ML estimates for known or invented materials (not simulated directly):

[ML-r2SCAN+rVV10] SrCu2Bi2O in P4/mmm: largest atomic moment = 0.14 μB
[ML-r²SCAN] intermetallic Ba3Ni6Sc2 in Fd-3m, no. 227: largest atomic moment = 0.16 μB